Surrogate-model predictions for real and hypothetical materials (not first-principles results).

With ML-r2SCAN meta-GGA, we obtain for the (001) surface of Ba4Zr2Si8NiMo3 (C2/m) a work function of 1.80 eV.